Values estimated by a neural network for real and hypothetical materials (not calculations):

At the ML-r2SCAN level, a dilute Zn solute in hexagonal Ti (#194) shows an impurity solution energy relative to its pure element of -0.3 eV.

At the ML-r2SCAN level, tetragonal Li2YGa3Ag2S8 (#82) (temperature: 300) shows a lattice contribution to the thermal conductivity at 300 K (directional average, single isotope per element, r2SCAN + BTE) of 1.0 W/(m K).